Learned estimates of DFT results (not simulated directly):

With ML-DFT (r2SCAN), we obtain for a (10-12)-oriented surface of YIr2 in P6/mmm, #191 a γ_surf of 1.95 J m-2.
With ML-r²SCAN+rVV10, we obtain for a-Al0.47Y0.3La0.23O1.5 (remark: a learned potential made the glass) a formation energy per atom of -3.56 eV/atom.
Calculations on a-Te0.82Y0.18O1.91 with ML-DFT (r2SCAN) (remark: a learned potential made the glass) yield a predicted band gap including tail states of 2.50 eV.
Calculations on a (0 0 1)-oriented surface of Sc2NiAs in Amm2, #38 with ML-r²SCAN+rVV10 yield a work function φ of 2.86 eV.
With ML-DFT (r2SCAN), we obtain for NdWN3 in R3c, #161 a low-frequency dielectric constant of 71.
Calculations on amorphous Al63Y19Sc10Si8 oxide with ML-DFT (r2SCAN) (remark: a learned potential made the glass) yield a formation energy per atom of -3.30 eV/atom.
Calculations on CaMg2Hg3Br12 in Cc, #9 with ML-r²SCAN+U+rVV10 yield a CBM effective mass of 0.43 m_e.
Calculations on the Ru(0001)–ML SnS2 interface with ML-r²SCAN+rVV10 yield an unrelaxed work of separation W_sep of 6.29 J m-2.
With ML-r²SCAN+U, we obtain for HfWS4 in P2_1, #4 an incompressibility of 35.3 GPa.
With ML-r²SCAN+rVV10, we obtain for a-Hf0.65Al0.23Zr0.12O1.89 (remark: a learned potential made the glass) an E-modulus of 152 GPa.
Calculations on InPS in Pbca with ML-hybrid DFT (HSE06) yield a predicted bandgap energy of 1.42 eV.
With ML-r²SCAN+rVV10 with HSE06 band edges, we obtain for CuAl(001) on a SiO2(100) [P4_12_12] substrate (remark: this method failed a lab check) an electron injection barrier of 3.15 eV.